Surrogate-model predictions

Te on As's site next to interstitial Ni in zinc-blende GaAs (F-43m) was studied in ML-estimated HSE06, where its association energy (Fermi energy at mid-gap, positive means attraction) equals 0.05 eV.
Ga on Zn's site next to interstitial Cu in wurtzite ZnO (P63mc) was studied in ML-HSE06, where its association energy ((Ga_Zn–Cu_i)^{+2} formed from Ga_Zn^{+1} + Cu_i^{+1}, positive means attraction) equals -0.53 eV.
Within estimated HSE06, the O_i–Ru_Si complex in beta-SiC is found to have an association energy (neutral pair from neutral constituents, positive means attraction) of 0.72 eV.
The Ta_Hf–Fe_Hf complex in hafnon (HfSiO4) was studied in estimated HSE06, where its association energy ((Fe_Hf–Ta_Hf)^{-2} formed from Fe_Hf^{-2} + Ta_Hf^{0}, positive means attraction) equals 0.27 eV.